At the ML-r2SCAN+rVV10 with HSE06 band edges level, a film of body-centered cubic V (100) on hexagonal AlN (0001)A, coincidence cell 2 (remark: this method failed a lab check) shows a Φ_Bn of 2.53 eV.
At the ML-r²SCAN level, (Te,V)O_x-inserted amorphous SiO2/HfO2 (inserted cations: 50% Te, 50% V) (remark: a learned potential made the glass; this method failed a lab check; the HfO2 is largely crystalline) shows a threshold voltage shift of -0.665 V.
At the ML-r²SCAN level, Eu2Ru2O7 in Fd-3m shows a B_0 of 190 GPa.
According to ML-r²SCAN, (B,Nb)O_x-inserted amorphous SiO2/HfO2 (inserted cations: 75% B, 25% Nb) (remark: a learned potential made the glass; this method failed a lab check; the HfO2 is largely crystalline) has a threshold voltage shift of -0.137 V.